# Approximate values from a learned model for possibly hypothetical materials

* tetragonal In4AuCo5 (P4/mmm, no. 123): ML-DFT (r2SCAN) incompressibility 116 GPa
* orthorhombic Pu3MgP6Pt2 (Amm2, no. 38): ML-DFT (r2SCAN) incompressibility 101 GPa
* monoclinic ordered AgCu2TaTe0.5Se3.5 (Pm, no. 6): ML-r2SCAN+rVV10 incompressibility 32.0 GPa
* cubic Hf3ZrC3N (Pm-3m, no. 221): ML-DFT-PBEsol incompressibility 259 GPa